All results below come from a machine-learned surrogate that estimates what the named method would give; none is a calculation or measurement. Some random noise has been added.

Using ML-r²SCAN, we find that the minimum segregation energy (interface minus semiconductor interior, at the most favourable site) for the C_i defect at the plane of contact between WSi2 (MoSi2 type) and Si(100) (remark: an idealized interface) is -2.55 eV.
In this work, the segregation energy (negative when the best interface site is more stable than a site inside the semiconductor) for the Pd2B/Si(100) interface with bismuth at a site normally held by Si (remark: an idealized interface) at the ML-r²SCAN level is about -1.01 eV.
System: interstitial hydrogen located at the Si(111)/Zr boundary (remark: an idealized interface); functional: ML-r²SCAN; segregation energy (minimum dopant energy over interface sites minus its energy within the semiconductor): -2.4 eV.
The ML-r²SCAN data give the segregation energy per atom (most stable interface position minus a position inside the semiconductor) for the tantalum interstitial where Ta2AlC meets Si(100) (remark: an idealized interface) as -2.3 eV.
Question: For the chromium interstitial at the buried interface of Re-covered Si(100) (remark: an idealized interface), what is the interfacial segregation energy in ML-r²SCAN? Answer: about -2.1 eV.
Note that the ML-r²SCAN segregation energy (final minus initial energy as the dopant leaves the semiconductor interior for the best interface site) for the tungsten interstitial at the NbSn2/SiGe(110) interface (remark: an idealized interface) is about -2.0 eV.
The entry for substitutional selenium at the buried interface of Er3Si5-covered Ge(100) (remark: an idealized interface) records the ML-r²SCAN segregation energy (negative when the best interface site is more stable than a site inside the semiconductor) as -3.2 eV.
With exchange and correlation described by ML-r²SCAN, the segregation energy (best interface site versus semiconductor bulk, negative values favour pile-up) for substitutional gallium at the Si(100) face beneath a layer of ZrGe2 (remark: an idealized interface) is -0.8 eV.
